These calculated values have been blurred a little, so none is exact

{"formula": "diamond cubic Si", "sg": "Fd-3m", "case": "Pt-on-Si substitution and C occupying one Si site on neighbouring sites", "xc": "approximate HSE06", "charge-conserving binding energy for C_Si(0) + Pt_Si(0) → C_Si–Pt_Si(0) [eV]": 0.88}
{"formula": "HfZrO4", "sg": "Pc", "case": "1NN complex of substitutional W on the Hf site with the Mg-on-Hf substitution, an ordered alloy", "xc": "approximate HSE06", "remark": "some electrons of Mg_Hf–W_Hf(-5) may be the host's own; Mg_Hf–W_Hf(-5) may not be converged; some electrons of W_Hf(-3) may be the host's own", "pair binding energy at total charge -5 [eV]": -0.19}
{"formula": "2H-AlN", "case": "vacant N site paired with S on the N sublattice at nearest-neighbour distance", "xc": "approximate HSE06", "defect-pair binding energy for S_N(+1) + v_N(+1) → S_N–v_N(+2) [eV]": -0.26}
{"formula": "monoclinic HfO2", "sg": "P21/c", "case": "Al on Hf's site next to Y on Hf's site", "xc": "approximate HSE06", "remark": "the host may rearrange around Al_Hf–Y_Hf(0)", "binding energy, neutral complex from neutral partners [eV]": 1.6}
{"formula": "alpha-Al2O3", "sg": "R-3c", "case": "C_O-C_O complex", "xc": "approximate HSE06", "remark": "C_O–C_O(-4) may not be converged; a level of C_O–C_O may be missing", "fixed-charge binding energy (q = -4) [eV]": -0.55}